Machine-learned estimates follow: all values approximate what the named method would give, and none is a calculation or measurement. Some random noise has been added.

Based on ML-HSE06, the pairwise binding energy for one Hf atom in an interstitial position and one N atom in place of a host P atom in adjacent positions in the GaP (F-43m) lattice (remark: all defects neutral) is estimated at 0.57 eV.
Note that the ML-HSE06 binding energy (cost of moving the two defects far apart, all species neutral) for O occupying one Ge site immediately neighbouring the La-on-Ge substitution in SiGe is about 3.62 eV.
At the ML-r2SCAN level, the impurity-modified work of separation for the interface between Cu(111) and Nb-ended NbB2(0001) (aluminium diboride structure) containing Cr impurities at 4.0e14 cm⁻² (remark: not checked against measurements) is 3.0 J/m².
The impurity-modified work of separation that ML-r2SCAN assigns to Re(0001) on Ta-ended Ta2B(001) (CuAl2 structure) with F at 11.0 atoms per nm² between them (remark: not checked against measurements) is 0.6 J/m².
In this work, the binding energy (cost of moving the two defects far apart, all species neutral) for the Al interstitial as a nearest neighbour of B occupying one Mo site in MoS2 (P63/mmc) at the ML-HSE06 level is 3.0 eV.
The short answer is that the ML-r2SCAN interfacial segregation energy (energy at the preferred interface site, taking the semiconductor interior as zero) for P occupying one Si site at an interface site in the NbCrN (relaxed from COD 1528599)/Si(001) stack (remark: an idealized interface) is -0.9 eV.
The value we adopt for the ML-HSE06 pair stabilization energy (energy saved by combining two neutral defects into a neutral complex) of Mo at an interstitial site trapped at the O monovacancy in Cu2O is 1.13 eV.
For the segregation energy (best interface site versus semiconductor bulk, negative values favour pile-up) for the Ca (fcc)/Si(110) heterointerface hosting In occupying one Si site (remark: an idealized interface), the ML-r2SCAN value is about -0.9 eV.
[ML-HSE06] The pair dissociation energy (energy needed to split the neutral pair into isolated neutral defects) for one N atom adsorbed on the sheet immediately neighbouring an added F atom on top of the layer in monolayer MoS2 is about 1.15 eV.
Note that the ML-r2SCAN interfacial dopant segregation energy for the NiGe (MnP type)/Si(001) interface with the C_i defect (remark: an idealized interface) is -2.5 eV.
Checked the ML-r2SCAN minimum segregation energy (interface minus semiconductor interior, at the most favourable site) for B occupying one Ge site at the interface between NiSi2 and Ge(111) (remark: an idealized interface) and got 0.7 eV.
ML-r2SCAN puts the segregation energy per atom (most stable interface position minus a position inside the semiconductor) for the Cr_i defect at the Si(001) face beneath a layer of amorphous Ta0.7La0.3O2.2 (remark: an idealized interface; a learned potential made the glass) at 0.66 eV.
Evaluating the trapping energy (energy released when the neutral cluster binds one more neutral interstitial) for a monovacancy with three C substituted in its first shell in germanium with interstitial Cu attached with ML-HSE06 gives 3.21 eV.
For a substitutional B atom at the boundary between Si(001) and a film of Mo3Ge (remark: an idealized interface), ML-r2SCAN gives the interfacial segregation energy (energy at the preferred interface site, taking the semiconductor interior as zero) as about -0.9 eV.
Note that the ML-r2SCAN minimum segregation energy (interface minus semiconductor interior, at the most favourable site) for the Pt interstitial at the plane of contact between WGe2 and Si(001) (remark: an idealized interface) is -1.8 eV.
For SiGe (F-43m) containing one Nb atom in place of a host Ge atom and an extra Al atom between lattice sites as nearest neighbours, we find the ML-HSE06 defect-pair binding energy (all species neutral, positive for attraction) to be 3.2 eV.
Estimated relaxed separation work for the Ni(111)/rutile-type SnO2(100) interface after the addition of 0.17 ML of C (remark: this method failed a lab check: a work of adhesion's change between two substrates) (ML-r2SCAN+rVV10): 1.5 J/m2.
